Estimated by a model fitted to DFT

| Crystal | Symmetry | Case | Functional | Remark | Result |
|---|---|---|---|---|---|
| beta-Si3N4 | P63/m | I_N-H_i complex | ML-predicted HSE06 | shallow levels aren't counted | +3/+1 ionization level above the VBM 1.59 eV |
| monoclinic Ga2O3 | - | Li_Ga-Nb_Ga pair | ML-predicted HSE06 | - | charge-conserving binding energy for Li_Ga(0) + Nb_Ga(+2) → Li_Ga–Nb_Ga(+2) 0.64 eV |
| wurtzite AlN | - | substitutional Nb on the Al sublattice next to an Al vacancy | ML-estimated HSE06 | - | binding energy, neutral complex from neutral partners 5.39 eV |
| ZnTe | F-43m | interstitial Sr atoms with charge +2, zinc-blende | ML-predicted r2SCAN | - | migration barrier 1.3 eV |
| wurtzite GaN | - | Be_Ga-Ga_i pair | ML-HSE06 | shallow levels aren't counted | (+2/0) level measured from the valence band maximum 2.94 eV |
| SiO2 | P3221 | interstitial chromium diffusion, α-quartz, charge +1 | surrogate r2SCAN | - | migration enthalpy 0.17 eV |
| α-quartz GeO2 | P3121 | substitutional Cu on the Ge sublattice paired with substitutional P on the Ge sublattice | ML-predicted HSE06 | shallow levels aren't counted | E(0/-1) − E_VBM 2.92 eV |
| TiN | - | vacancy-mediated vanadium diffusion on the nitrogen sublattice | surrogate r2SCAN meta-GGA | - | migration barrier 3.78 eV |
| α-Al2O3 | - | La-on-Al substitution as a nearest neighbour of an extra Co atom between lattice sites | ML-estimated HSE06 | shallow levels aren't counted | transition level above valence band (+3/+2) 1.11 eV |
| 3C-SiC | F-43m | interstitial Si as a nearest neighbour of substitutional Cl on the C site | surrogate HSE06 | - | energy lowering upon pairing, Cl_C(+1) + Si_i(0) → Cl_C–Si_i(+1) 1.38 eV |
| zircon, ZrSiO4 | - | Hf at a Zr site next to Y in place of one Zr atom | ML-HSE06 | shallow levels aren't counted | position of the 0/-1 level above the VBM 0.39 eV |
| hexagonal BN | - | complex of Mg replacing a B atom and Zr replacing a B atom | estimated HSE06 | - | Fermi-level-dependent binding energy at mid-gap 1.58 eV |